Predictions of a model fitted to DFT for possibly hypothetical materials (not calculations):

Task: estimate the ML-r2SCAN meta-GGA result for ZrO2 with a Mo3Ga overlayer, with 4.5 interfacial O atoms per nm² (remark: a learned potential made the glass).
Answer: unrelaxed interfacial separation energy per unit area 2.89 J m⁻²

Task: estimate the ML-HSE06 hybrid DFT result for a substitutional nitrogen impurity at the oxygen site (N(O)) in silicon dioxide (space group P3221, #154) (remark: further charges may be stable).
Answer: (0/−) CTL above the VBM 3.67 eV

Task: estimate the ML-r2SCAN meta-GGA result for Al2O3 with a crystalline V3ZrMg4 overlayer (remark: a learned potential made the glass).
Answer: unrelaxed interfacial separation energy per unit area 2.20 J m⁻²

Task: estimate the ML-r2SCAN+D4 result for Cd3O(OH)4 (space group P-3m1) (remark: without LO-TO splitting).
Answer: highest phonon wavenumber at q = 0 (without LO–TO splitting) 3775 1/cm

Task: estimate the ML-r2SCAN meta-GGA result for Bi0.41Ta0.39Ge0.11Al0.09Ox glass (remark: a learned potential made the glass).
Answer: low-frequency dielectric constant 20.7

Q: What does ML-PBE0 give for sodium perrhenate (space group P213, #198) (remark: without LO-TO splitting)?
A: The highest phonon wavenumber at q = 0 (without LO–TO splitting) is 1025 1/cm.

Task: estimate the ML-r2SCAN+U result for Ba2Na3Cr3Ge4O16 (space group P21/m, #11).
Answer: bulk modulus K 101 GPa

Q: What does ML-r2SCAN meta-GGA give for HfO2 with a largely disordered Cd overlayer, with 7 interfacial O atoms per nm² (remark: a learned potential made the glass; this method failed a lab check)?
A: The effective work function (EWF) is 5.00 eV.

Task: estimate the ML-r2SCAN+rVV10 result for I4/mmm TiAl3(001) on Fm-3m Au(100) (remark: this method failed a lab check).
Answer: separation work 3.72 J m⁻²

Task: estimate the ML-r2SCAN meta-GGA result for the (01-18) surface of TaAl (space group R-3m).
Answer: work function Φ 4.26 eV

Q: What does an ML model of a learned potential give for amorphous Al68La25Sb7 oxide?
A: The density is 4.12 g/cm³.

Q: What does ML-r2SCAN+rVV10 with HSE06 band edges give for MgF2(100) [P42/mnm] covered by CdF2(110) [Fm-3m]?
A: The valence band discontinuity ΔEv (positive if higher in CdF2) is 0.74 eV.

Task: estimate the ML-r2SCAN meta-GGA result for LaAg6Zn2 (space group P4/mmm, #123).
Answer: G 22.3 GPa

Q: What does ML-r2SCAN+rVV10 give for Sn0.45Zn0.43W0.12Ox glass (remark: a learned potential made the glass)?
A: The density is 6.40 g/cm³.

Task: estimate the ML-r2SCAN meta-GGA result for CaGa2SnO6 (space group P1).
Answer: bulk modulus K 162 GPa

Q: What does ML-r2SCAN meta-GGA give for the (110) surface plane of cobalt metavanadate (space group P-1, #2)?
A: The DFT-r2SCAN H2O adsorption energy is -0.73 eV.

Task: estimate the ML-r2SCAN meta-GGA result for YSi2N3 (space group P6322, #182).
Answer: εs 14.9

Task: estimate the ML-r2SCAN meta-GGA result for SrYNi4Cl2F11 (space group P2, #3).
Answer: predicted energy gap 2.63 eV

Task: estimate the ML-r2SCAN meta-GGA result for Y-Si-Al-O-N glass (cation ratio Y:Si:Al = 37:33:30, N/(N+O) = 0.11) (remark: a learned potential made the glass).
Answer: ΔEf -3.10 eV atom⁻¹

Q: What does ML-HSE06 hybrid DFT give for thallium fluoroberyllate (space group Pnma, #62)?
A: The clamped-ion dielectric permittivity ε(∞) is 2.93.

Q: What does ML-HSE06 hybrid DFT give for a substitutional aluminum impurity at the germanium site (Al(Ge)) in melilite-type Ba2ZnGe2O7 (remark: further charges may be stable)?
A: The (+/0) CTL above the VBM is 0.71 eV.

Q: What does ML-r2SCAN+rVV10 give for SrBi2Ta2O9(100) [Cmc21] covered by CoAl2O4(100) [Fd-3m] (remark: this method failed a lab check)?
A: The separation work is 2.90 J m⁻².

Task: estimate the ML-r2SCAN+rVV10 with HSE06 band edges result for I4/mmm WSi2(001) on 6H SiC(10-10) (remark: this method failed a lab check).
Answer: Schottky barrier height for electrons 1.44 eV

Q: What does ML-HSE06 + spin-orbit coupling give for Zn0.3125Cd0.6875S/Si0.5Ge0.5 on Si0.6875Ge0.3125(001) (remark: this method failed a lab check)?
A: The valence band discontinuity ΔEv (positive if higher in Zn0.3125Cd0.6875S) is -1.52 eV.